# Approximate values from a learned model for materials that may not exist

When a-Ta-Sc-Ti-La-O (cation ratio Ta:Sc:Ti:La = 63:24:7:6) is calculated with ML-r2SCAN (remark: a learned potential made the glass), the static dielectric constant is 20.0.

We ran ML-r2SCAN on amorphous tin-tantalum-silicon-tellurium (13 at.% Sn, 9 at.% Ta, 45 at.% Si and 33 at.% Te) (remark: a learned potential made the glass) and found that its static dielectric constant is 20.4.

We ran ML-r2SCAN on amorphous Al55Zr31Si14 oxide (remark: a learned potential made the glass) and found that its static dielectric constant is 11.8.

When amorphous Zr57Sc26La17 oxynitride with 50% N is calculated with ML-r2SCAN (remark: a learned potential made the glass), the static dielectric constant is 27.6.

When a-Sn36O48N16 is calculated with ML-r2SCAN (remark: a learned potential made the glass), the static dielectric constant is 19.8.

When amorphous Mg/Hf-doped Al2O3 (13 cation % Mg and 6 cation % Hf) is calculated with ML-r2SCAN (remark: a learned potential made the glass), the static dielectric constant is 9.3.

We ran ML-r2SCAN on a-Ta-Ge-B-Ti-O (cation ratio Ta:Ge:B:Ti = 47:32:11:10) (remark: a learned potential made the glass) and found that its static dielectric constant is 12.2.

When amorphous Al-doped Nb2O5 (3 cation % Al) is calculated with ML-r2SCAN (remark: a learned potential made the glass), the static dielectric constant is 23.5.

When amorphous Al68Zr29N3 at 2.503 g/cm³ is calculated with ML-r2SCAN (remark: a learned potential made the glass), the static dielectric constant is 17.1.

We ran ML-r2SCAN on a-Sb3C2 (ρ = 2.569 g/cm³) (remark: a learned potential made the glass) and found that its static dielectric constant is 22.6.

When a-Al17.4Hf13.2Y11.9O31.6N25.9 is calculated with ML-r2SCAN (remark: a learned potential made the glass), the static dielectric constant is 17.1.

When a-Si28.8Lu8.1O49.9N13.3 is calculated with ML-r2SCAN (remark: a learned potential made the glass), the static dielectric constant is 7.18.

We ran ML-r2SCAN on a-Hf25.9Si7.3Al3.3O47.6N15.9 (remark: a learned potential made the glass) and found that its static dielectric constant is 16.9.

When a-La-Sr-Al-O (cation ratio La:Sr:Al = 72:19:9) is calculated with ML-r2SCAN (remark: a learned potential made the glass), the static dielectric constant is 22.7.

When amorphous silicon-oxygen-hydrogen (74 at.% Si, 11 at.% O and 15 at.% H, ρ = 2.207 g/cm³) is calculated with ML-r2SCAN (remark: a learned potential made the glass), the static dielectric constant is 12.7.

We ran ML-r2SCAN on a-Al25.3Si16.2O34.5N24 (remark: a learned potential made the glass) and found that its static dielectric constant is 8.4.

When a-ITO (In:Sn = 58:42) is calculated with ML-r2SCAN (remark: a learned potential made the glass), the static dielectric constant is 15.6.

We ran ML-r2SCAN on a-Zn-Sn-W-O (cation ratio Zn:Sn:W = 58:24:18) (remark: a learned potential made the glass) and found that its static dielectric constant is 14.6.

When amorphous P48Si27B25 oxynitride with 41% N is calculated with ML-r2SCAN (remark: a learned potential made the glass), the static dielectric constant is 5.47.

We ran ML-r2SCAN on a-Si-Al-P-O (cation ratio Si:Al:P = 61:34:5) (remark: a learned potential made the glass) and found that its static dielectric constant is 4.71.

When amorphous Al70Zn16P14 oxide is calculated with ML-r2SCAN (remark: a learned potential made the glass), the static dielectric constant is 8.0.

When amorphous Ta34In28Ga26Hf12 oxide is calculated with ML-r2SCAN (remark: a learned potential made the glass), the static dielectric constant is 15.9.

When a-Si25.7Ca12.7Ba3.8O37.6N20.2 is calculated with ML-r2SCAN (remark: a learned potential made the glass), the static dielectric constant is 9.9.

When amorphous germanium-antimony-tellurium-selenium (9 at.% Ge, 22 at.% Sb, 18 at.% Te and 51 at.% Se) is calculated with ML-r2SCAN (remark: a learned potential made the glass), the static dielectric constant is 21.2.